Surrogate-model predictions for possibly hypothetical materials:

When rhombohedral B(011̄2) with a MgCu2-type YNi₂(100) overlayer is calculated with ML-r²SCAN+rVV10 (remark: this method failed a lab check), the work of separation W_sep is 3.93 J/m^2.